Surrogate-model predictions

Task: estimate the ML-r2SCAN+rVV10 result for tetragonal OsAl₂(110)/hexagonal SrCuAs(10-10).
Answer: work of separation 1.88 J/m²

Task: estimate the ML-r2SCAN+rVV10 result for orthorhombic CrB(021)/trigonal SrMg₂Bi₂(0001) (remark: this method failed a lab check: work of separation).
Answer: work of separation 2.02 J/m²

Task: estimate the ML-r2SCAN+rVV10 result for tetragonal Gd₂BiO₂(001)/cubic Ag(100).
Answer: work of separation 2.07 J/m²

Q: What does ML-r2SCAN+rVV10 give for Ta(110) on LaScO3(010) (orthorhombic perovskite structure) (remark: this method failed a lab check: a work of adhesion's change between two substrates)?
A: The work of separation is 2.02 J/m².

Q: What does ML-r2SCAN+rVV10 give for hexagonal CuS(0001)/cubic FeNi₃(111)?
A: The work of separation is 2.57 J/m².

Task: estimate the ML-r2SCAN+rVV10 result for orthorhombic CaCl₂(100)/cubic MgO(100).
Answer: work of separation 0.21 J/m²

Task: estimate the ML-r2SCAN+rVV10 result for tetragonal Ta₃B₂(111)/tetragonal AgInS₂(110) (remark: this method failed a lab check: work of separation).
Answer: work of separation 2.84 J/m²

Q: What does ML-r2SCAN+rVV10 give for a Tl(0001)/Sn-ended SrSnO₃(010) stack (remark: this method failed a lab check: a work of adhesion's change between two substrates)?
A: The work of separation is 0.94 J/m².

Task: estimate the ML-r2SCAN+rVV10 result for trigonal Ta₂C(0001)/orthorhombic W₂C(010).
Answer: work of separation 5.68 J/m²

Task: estimate the ML-r2SCAN+rVV10 result for orthorhombic BiF₃(101)/trigonal SrMg₂Sb₂(0001).
Answer: work of separation 0.9 J/m²

Task: estimate the ML-r2SCAN+rVV10 result for Im-3m W(111) on F-43m InAs(111)A (remark: this method failed a lab check: work of separation).
Answer: work of separation 2.91 J/m²

Task: estimate the ML-r2SCAN+rVV10 result for rhombohedral HgIn(10-14)/cubic Cs₂PtCl₆(111) (remark: this method failed a lab check: work of separation).
Answer: work of separation 0.41 J/m²

Task: estimate the ML-r2SCAN+rVV10 result for tetragonal Nb₅Si₃(101)/hexagonal BaAg₅(11-21).
Answer: work of separation 2.51 J/m²

Task: estimate the ML-r2SCAN+rVV10 result for Pm-3m ErMg(111) on Pnnm Pd2B(010).
Answer: work of separation 3.54 J/m²

Task: estimate the ML-r2SCAN+rVV10 result for a Fe(110)/NbB(111) stack (remark: this method has passed no lab check, and failed one on pairs that react).
Answer: work of separation 4.55 J/m²

Q: What does ML-r2SCAN+rVV10 give for Fm-3m Na2Te(110) on Fm-3m Cs2SnCl6(110)?
A: The work of separation is 0.24 J/m².

Task: estimate the ML-r2SCAN+rVV10 result for I4/mcm Ir3Si(001) on P63/mmc RhTe(10-10).
Answer: work of separation 2.39 J/m²

Task: estimate the ML-r2SCAN+rVV10 result for a V(110)/MoO₂(010) stack (remark: this method has passed no lab check, and failed one on pairs that react).
Answer: work of separation 4.65 J/m²

Q: What does ML-r2SCAN+rVV10 give for P4/mmm TaRu(110) on Pm-3m FeNi3(100)?
A: The work of separation is 5.17 J/m².

Q: What does ML-r2SCAN+rVV10 give for rhombohedral KErTe₂(0001)/trigonal MgBr₂(0001)?
A: The work of separation is 0.18 J/m².

Task: estimate the ML-r2SCAN+rVV10 result for I41/amd Sn(110) on C2/c SrAl4O7(110) (remark: this method failed a lab check: work of separation).
Answer: work of separation 1.04 J/m²

Q: What does ML-r2SCAN+rVV10 give for hexagonal VB₂(10-12)/cubic SmRh(100)?
A: The work of separation is 4.35 J/m².

Task: estimate the ML-r2SCAN+rVV10 result for orthorhombic CaZrO₃(100)/cubic RuS₂(100).
Answer: work of separation 0.79 J/m²

Task: estimate the ML-r2SCAN+rVV10 result for trigonal ZrTe₂(0001)/cubic V₃Sb(100).
Answer: work of separation 1.54 J/m²

Q: What does ML-r2SCAN+rVV10 give for tetragonal Sn(100)/cubic CsAu(110) (remark: this method failed a lab check: work of separation)?
A: The work of separation is 0.7 J/m².

Q: What does ML-r2SCAN+rVV10 give for P-3m1 HfTe2(0001) on P63/mmc WSe2(0001) (remark: this method failed a lab check: work of separation)?
A: The work of separation is 0.3 J/m².

Q: What does ML-r2SCAN+rVV10 give for hexagonal WC(10-11)/cubic AlSb(111)B (remark: this method failed a lab check: work of separation)?
A: The work of separation is 2.72 J/m².

Q: What does ML-r2SCAN+rVV10 give for a Pt(111)/ZrSi(111) stack (remark: this method has passed no lab check, and failed one on pairs that react)?
A: The work of separation is 4.56 J/m².

Task: estimate the ML-r2SCAN+rVV10 result for tetragonal MnAl(001)/cubic NaBr(100) (remark: this method failed a lab check: work of separation).
Answer: work of separation 0.51 J/m²

Task: estimate the ML-r2SCAN+rVV10 result for P21/c MoO2(100) on P3121 GaPO4(0001) (remark: this method failed a lab check: work of separation).
Answer: work of separation 2.05 J/m²

Q: What does ML-r2SCAN+rVV10 give for a CuPd(110)/Ta₂Si(101) stack (remark: this method has passed no lab check, and failed one on pairs that react)?
A: The work of separation is 4.31 J/m².

Task: estimate the ML-r2SCAN+rVV10 result for monoclinic CoGe(100)/orthorhombic Zn₂PN₃(100) (remark: this method failed a lab check: work of separation).
Answer: work of separation 1.47 J/m²